# ML estimates for materials that may not exist

- Ba2LaAlS5 (Cmc21): ML-DFT-HSE06 estimated energy band gap 2.85 eV
- cubic Ta6GeSn (Pm-3): ML-DFT-PBEsol bulk modulus B0 202 GPa